Machine-learning estimates, not calculations

{"formula": "monoclinic hafnium dioxide", "case": "oxygen-aluminum pair (O_i–Al_Hf)", "xc": "ML-HSE", "E_b (isolated defects minus complex) for neutral pair from neutral constituents [eV]": 1.27}
{"formula": "4H-SiC", "sg": "P63mc", "case": "Ge on Si's site next to Ru on Si's site", "xc": "estimated HSE", "remark": "shallow levels aren't counted", "(+2/+1) charge transition level above the VBM [eV]": 0.92}